NdV8S10 (C2/m)
functional: ML-DFT-r2SCAN
E_f: -1.4 eV atom⁻¹

Li3Ho5S8 (R-3m, #166)
functional: ML-DFT-r2SCAN
remark: 4f levels left out
estimated band gap Eg: 0.0 eV

MgCd3Se4 (Ibam, #72)
functional: ML-r2SCAN+rVV10
estimated band gap Eg: 1.4 eV

Sc3S2 (R-3m, #166)
functional: ML-DFT-r2SCAN
estimated band gap Eg: 0.0 eV